Learned estimates of DFT results for known or invented materials (not simulated directly)

With ML-DFT-r2SCAN, we obtain for a neutral Cu-site vacancy (V(Cu)) in Cu2CaSiSe4 (I-42m) a change in net magnetic moment per vacancy of 0.00 μB.

With ML-DFT-r2SCAN, we obtain for LaScTi2Tl2O8 (P4/nmm) an energy separation between the two lowest conduction bands of 0.1 eV.